Estimates, from a fitted model

For each compound: ML-estimated refractive index; ML-estimated band gap [eV]; ML-estimated melting temperature [K]
Ba2CeP2N6: 2.23 3.04 1800
Sn2Br2O7: 1.89 4.14 720
InKO6Si2: 1.67 5.25 1800
AlGeHPbO5: 1.94 4.07 1200
Rb3TlBe2F8: 1.44 6.40 830
O7Rb2Sr2VY: 1.82 3.33 1700
CsFeSiO4: 1.72 3.23 1400
Ni5As2O10: 2.01 3.50 1900
SrNa2Mo2O8: 1.77 4.20 1200
IrO1.92S0.08: 2.65 1.28 1700
MnAsIO5: 1.88 2.99 1100
Te3As4O12: 2.02 3.89 790
Sr2TlGe2I13: 2.36 1.96 600
BaSiS3: 2.13 4.06 1400
Zn1.007Te0.945Sb0.0485As0.0005: 2.85 2.09 1400
NH4BaF3: 1.48 7.78 670